Surrogate-model predictions

Within ML-estimated HSE06, Si on O's site next to Y on Hf's site in monoclinic HfO2 [P21/c] is found to have a pairing energy (positive means attraction) for neutral defects of 3.01 eV.

Within ML-predicted HSE06, the Nb–Nb complex (Nb$_{\mathrm{W}}$–Nb$_{\mathrm{W}}$) in 2H-tungsten diselenide is found to have a pairing energy (positive means attraction) for Nb$_{\mathrm{W}}$ (q = -1) + Nb$_{\mathrm{W}}$ (q = -1) + h⁺ ⇌ (Nb$_{\mathrm{W}}$–Nb$_{\mathrm{W}}$) (q = -1) of -0.16 eV.

The Fe–Ag complex (Fe$_{\mathrm{La}}$–Ag$_{\mathrm{La}}$) in A-lanthanum oxide was studied in ML-predicted HSE06, where its pairing energy (positive means attraction) for Ag$_{\mathrm{La}}$ (q = -2) + Fe$_{\mathrm{La}}$ (q = -3) ⇌ (Ag$_{\mathrm{La}}$–Fe$_{\mathrm{La}}$) (q = -5) equals -0.35 eV.

Within surrogate HSE06, the O–Mn complex (O$_{\mathrm{i}}$–Mn$_{\mathrm{Ga}}$) in α-gallium nitride is found to have a pairing energy (positive means attraction) for neutral defects of 0.94 eV.

The Cr–Zn complex (Cr$_{\mathrm{i}}$–Zn$_{\mathrm{Ga}}$) in monoclinic gallium oxide was studied in ML-predicted HSE06, where its pairing energy (positive means attraction) for Fermi level at the conduction band minimum equals 0.35 eV.

Within ML-HSE06, the K–In complex (K$_{\mathrm{i}}$–In$_{\mathrm{Ge}}$) in rutile germanium dioxide is found to have a pairing energy (positive means attraction) for In$_{\mathrm{Ge}}$ (q = -1) + K$_{\mathrm{i}}$ (q = +1) ⇌ (In$_{\mathrm{Ge}}$–K$_{\mathrm{i}}$) (q = 0) of 0.5 eV.

The Sc–Ga complex (Sc$_{\mathrm{Zr}}$–Ga$_{\mathrm{Zr}}$) in zircon-type ZrSiO$_{4}$ was studied in ML-estimated HSE06, where its pairing energy (positive means attraction) for Ga$_{\mathrm{Zr}}$ (q = 0) + Sc$_{\mathrm{Zr}}$ (q = 0) ⇌ (Ga$_{\mathrm{Zr}}$–Sc$_{\mathrm{Zr}}$) (q = 0) equals 0.56 eV.

Al on Zn's site next to B on Zn's site in InGaZnO4 [P2/m] (an ordered alloy) was studied in ML-estimated HSE06, where its pairing energy (positive means attraction) for neutral defects equals -0.21 eV.

Within surrogate HSE06, P on O's site next to Ti on Al's site in theta-Al2O3 [C2/m] is found to have a pairing energy (positive means attraction) for neutral defects of 1.93 eV.

Within ML-predicted HSE06, the Sc–Be complex (Sc$_{\mathrm{Y}}$–Be$_{\mathrm{Y}}$) in cubic yttrium oxide [#206] is found to have a pairing energy (positive means attraction) for Be$_{\mathrm{Y}}$ (q = 0) + Sc$_{\mathrm{Y}}$ (q = 0) ⇌ (Be$_{\mathrm{Y}}$–Sc$_{\mathrm{Y}}$) (q = 0) of 0.23 eV.

The vacancy–Cu complex (V$_{\mathrm{O}}$–Cu$_{\mathrm{Al}}$) in rhombohedral lanthanum aluminate [#167] was studied in ML-predicted HSE06, where its pairing energy (positive means attraction) for Fermi level at the valence band maximum equals 0.15 eV.

Within ML-HSE06, Fe on B's site next to Sb on B's site in h-BN [P63/mmc] is found to have a pairing energy (positive means attraction) for Fe$_{\mathrm{B}}$ (q = -1) + Sb$_{\mathrm{B}}$ (q = -1) ⇌ (Fe$_{\mathrm{B}}$–Sb$_{\mathrm{B}}$) (q = -2) of 0.2 eV.